# A fitted model's guesses for known or invented materials (not simulated directly)

ML-r2SCAN with HSE06 band edges predicts that a chlorine-for-oxygen substitution in MgZn<sub>4</sub>O<sub>5</sub> (space group P3m1, #156) (remark: further charges may be stable) has a (0/+1) level relative to the valence band maximum of 2.67 eV.

ML-r2SCAN with HSE06 band edges gives a fluorine-for-oxygen substitution in RbSn<sub>2</sub>(PO<sub>4</sub>)<sub>3</sub> (space group R-3, #148) (remark: further charges may be stable) a (0/+1) level relative to the valence band maximum of 4.54 eV.

ML-r2SCAN with HSE06 band edges predicts that a bismuth-for-lead substitution in PbCO<sub>3</sub> (space group Pnma, #62) (remark: further charges may be stable) has a (0/+1) level relative to the valence band maximum of 3.54 eV.

ML-r2SCAN with HSE06 band edges predicts that a tin-for-oxygen substitution in Lu<sub>2</sub>HfO<sub>5</sub> (space group Cmcm, #63) (remark: further charges may be stable) has a (0/+1) level relative to the valence band maximum of 3.40 eV.

ML-DD-RSH-CAM predicts that a zirconium-for-lanthanum substitution in La<sub>3</sub>AgSiS<sub>7</sub> (space group P6<sub>3</sub>, #173) (remark: further charges may be stable) has a (0/+1) level relative to the valence band maximum of 2.32 eV.

ML-r2SCAN with HSE06 band edges gives a praseodymium-for-barium substitution in BaUSiO<sub>6</sub> (space group P4<sub>2</sub>/m, #84) (remark: further charges may be stable; 4f levels left out) a (0/+1) level relative to the valence band maximum of 3.00 eV.

ML-HSE06 predicts that a calcium-for-barium substitution in Ba<sub>3</sub>Zr<sub>2</sub>O<sub>7</sub> (space group I4/mmm, #139) (remark: further charges may be stable) has a (0/+1) level relative to the valence band maximum of 0.72 eV.

ML-HSE06 gives interstitial Si in Si3N4 (space group Fd-3m) (remark: further charges may be stable) a (0/+1) level relative to the valence band maximum of 4.05 eV.

ML-DD-RSH-CAM predicts that a vacancy on the fluorine sublattice in Ni(HF<sub>2</sub>)<sub>3</sub> (space group P-1, #2) (remark: further charges may be stable) has a (0/+1) level relative to the valence band maximum of 4.17 eV.

ML-r2SCAN with HSE06 band edges predicts that a silicon-for-nitrogen substitution in CaCN<sub>2</sub> (space group Pnma, #62) (remark: further charges may be stable) has a (0/+1) level relative to the valence band maximum of 2.06 eV.

ML-r2SCAN+rVV10 with HSE06 band edges predicts that a sulfur-on-manganese antisite in MnSb<sub>2</sub>S<sub>4</sub> (space group C2/m, #12) (remark: further charges may be stable) has a (0/+1) level relative to the valence band maximum of 0.37 eV.

ML-DD-RSH-CAM predicts that a lanthanum-for-calcium substitution in CaAu<sub>2</sub>O<sub>4</sub> (space group I4<sub>1</sub>/a, #88) (remark: further charges may be stable) has a (0/+1) level relative to the valence band maximum of 3.53 eV.

ML-DD-RSH-CAM predicts that a tin interstitial in Y<sub>3</sub>Sn<sub>3</sub>Bi<sub>4</sub> (space group I-43d, #220) (remark: further charges may be stable) has a (0/+1) level relative to the valence band maximum of 0.54 eV.

ML-DD-RSH-CAM predicts that a vacancy on the nitrogen sublattice in C<sub>9</sub>H<sub>7</sub>NO<sub>4</sub>Li (space group C2/c, #15) (remark: further charges may be stable) has a (0/+1) level relative to the valence band maximum of 1.44 eV.

ML-HSE06 predicts that Sr on Tl's site in TlAlSeS (space group Cc) (remark: further charges may be stable) has a (0/+1) level relative to the valence band maximum of 2.46 eV.

ML-HSE06 predicts that a gallium-on-nitrogen antisite in Zr<sub>2</sub>AlGa<sub>3</sub>W<sub>4</sub>N<sub>12</sub> (space group C2/c, #15) (remark: further charges may be stable) has a (0/+1) level relative to the valence band maximum of 0.47 eV.